Estimates for ideal, clean interfaces

| crystal | functional | remark | result |
|---|---|---|---|
| interface between Y (0001) and ZrC (001) (rock salt type) | estimated r2SCAN+rVV10 | this method has passed no lab check, and failed one on pairs that react | separation work 2.59 J/m² |
| Ta₄N₅ (100) (I4/m) on ThRh₃ (100) (Pm3̄m) | estimated r2SCAN+rVV10 | - | ideal work of separation (W_sep) 4.06 J/m² |
| Ti₂Se (110) (Pnnm) on Nb₂Se (100) (C2/m) | estimated r2SCAN+rVV10 | - | ideal work of separation (W_sep) 2.54 J/m² |
| Immm Na2PtO2(001) on Fm-3m NaF(100) | estimated r2SCAN+rVV10 | - | ideal work of separation (W_sep) 0.52 J/m² |
| Ta(110) on La2SiO5(−101) (X1 oxyorthosilicate structure) | estimated r2SCAN+rVV10 | this method failed a lab check: a work of adhesion's change between two substrates | separation work 1.58 J/m² |
| I4/mmm NbPd3(101) on Fm-3m Li2S(110) | estimated r2SCAN+rVV10 | this method failed a lab check: work of separation | ideal work of separation (W_sep) 1.39 J/m² |
| TbZn (110) (Pm3̄m) on Hf₅Te₄ (110) (I4/m) | estimated r2SCAN+rVV10 | - | ideal work of separation (W_sep) 1.59 J/m² |
| NaI (100) (Fm3̄m) on LiO (0001) (P6₃/mmc) | estimated r2SCAN+rVV10 | - | ideal work of separation (W_sep) 0.51 J/m² |
| Fm-3m ScS(100) on P42/nmc ZrO2(001) | estimated r2SCAN+rVV10 | this method failed a lab check: work of separation | ideal work of separation (W_sep) 1.83 J/m² |
| AuSn (101̄0) (P6₃/mmc) on LaGa₂ (0001) (P6/mmm) | estimated r2SCAN+rVV10 | - | ideal work of separation (W_sep) 2.34 J/m² |
| NbAs (001) (I4₁md) on FeAl₆ (111) (Cmcm) | estimated r2SCAN+rVV10 | - | ideal work of separation (W_sep) 3.9 J/m² |
| AgGaS₂ (101) (I4̄2d) on CdS (100) (F4̄3m) | estimated r2SCAN+rVV10 | - | ideal work of separation (W_sep) 0.92 J/m² |
| V₂B₃ (010) (Cmcm) on TaNi₃ (001) (Pmmn) | estimated r2SCAN+rVV10 | - | ideal work of separation (W_sep) 4.89 J/m² |
| Ir₃Si (101) (I4/mcm) on TiO₂ (110) (P4₂/mnm) | estimated r2SCAN+rVV10 | this method failed a lab check: work of separation | ideal work of separation (W_sep) 1.09 J/m² |
| SrGa₄ (101) (I4/mmm) on CuS (0001) (P6₃/mmc) | estimated r2SCAN+rVV10 | - | ideal work of separation (W_sep) 1.51 J/m² |
| InP (110) (F4̄3m) on KTbS₂ (0001) (R3̄m) | estimated r2SCAN+rVV10 | - | ideal work of separation (W_sep) 0.23 J/m² |